At the ML-r²SCAN+rVV10 level, amorphous Nb57H37N6 at 2.025 g/cm³ (remark: a learned potential made the glass) shows an elastic modulus of 149 GPa.

At the ML-r²SCAN+rVV10 level, Al$_{84}$H$_{16}$ glass (2.046 g/cc) (remark: a learned potential made the glass) shows an elastic modulus of 83 GPa.

According to ML-r²SCAN+rVV10, (Bi$_2$O$_3$)$_{0.333}$(SiO$_2$)$_{0.333}$(HfO$_2$)$_{0.333}$ glass (remark: a learned potential made the glass) has an elastic modulus of 67 GPa.

According to ML-r²SCAN+rVV10, (Al$_2$O$_3$)$_{0.701}$(La$_2$O$_3$)$_{0.084}$(Nb$_2$O$_5$)$_{0.084}$(SrO)$_{0.131}$ glass (remark: a learned potential made the glass) has an elastic modulus of 122 GPa.

According to ML-r²SCAN+rVV10, amorphous Sn40Ge19S33Se8 (remark: a learned potential made the glass) has an elastic modulus of 34 GPa.

At the ML-r²SCAN+rVV10 level, amorphous Sb31Ge27Te28Se14 (remark: a learned potential made the glass) shows an elastic modulus of 28 GPa.

According to ML-r²SCAN+rVV10, (Al$_2$O$_3$)$_{0.382}$(MgO)$_{0.529}$(La$_2$O$_3$)$_{0.088}$ glass (remark: a learned potential made the glass) has an elastic modulus of 120 GPa.

At the ML-r²SCAN+rVV10 level, amorphous Si61Ta33Na6 oxide (remark: a learned potential made the glass) shows an elastic modulus of 67 GPa.

According to ML-r²SCAN+rVV10, amorphous Si46Hf27B27 oxide (remark: a learned potential made the glass) has an elastic modulus of 64 GPa.

At the ML-r²SCAN+rVV10 level, (SiO$_2$)$_{0.765}$(Ta$_2$O$_5$)$_{0.093}$(SrO)$_{0.142}$ glass (remark: a learned potential made the glass) shows an elastic modulus of 64 GPa.

At the ML-r²SCAN+rVV10 level, Hf$_{0.38}$Ti$_{0.32}$Al$_{0.3}$O$_{1.3}$N$_{0.367}$ glass (remark: a learned potential made the glass) shows an elastic modulus of 156 GPa.

At the ML-r²SCAN+rVV10 level, amorphous Cu57Zr28B15 oxynitride with 56% N (remark: a learned potential made the glass) shows an elastic modulus of 98 GPa.